Machine-learning estimates, not calculations

## bulk 2H-MoS2, nearest-neighbor pair of a tin atom occupying a molybdenum site and selenium at a sulfur site
ML-estimated HSE06 results
stabilization energy of the pair in Se_S(0) + Sn_Mo(0) → Se_S–Sn_Mo(0): -0.07 eV

## monoclinic hafnium oxide, Y on the Hf site adjacent to vanadium at an interstitial site
estimated DFT-HSE06 results
binding energy (positive if they attract) (Y_Hf(-1) + vanadium_i(+1) → Y_Hf–vanadium_i(0)): 0.47 eV

## Hf0.5Zr0.5O2 in hafnia's polar orthorhombic form, with Hf and Zr in alternate (001) planes, N on O's site next to interstitial Na
surrogate HSE06 results
neutral binding energy: 3.79 eV

## beta-Si3N4, In_Si-Si_N complex
surrogate HSE06 results
fixed-charge binding energy for In_Si(-1) + Si_N(+1) → In_Si–Si_N(0): 0.75 eV

## h-BN, Li_B-Ti_B complex
estimated HSE06 results
binding energy (positive if they attract) (Fermi level at mid-gap): 2.66 eV

## crystalline InGaZnO4, with Ga and Zn ordered in rows, substitutional Be on the Ga sublattice next to W on the In site
surrogate HSE06 results
stabilization energy of the pair in Be_Ga(-1) + W_In(+2) → Be_Ga–W_In(+1): 0.71 eV

## diamond-cubic Ge (space group Fd-3m), nearest-neighbour pair of a single Cl atom replacing Ge and Al on the Ge sublattice
ML-HSE06 results
fixed-charge binding energy (q = 0): 1.25 eV

## rock-salt MgO, vacancy left by a missing O atom as a nearest neighbour of one Se atom in place of a host O atom
ML-predicted HSE06 results
binding energy associated with Se_O(0) + v_O(0) → Se_O–v_O(0): 0.45 eV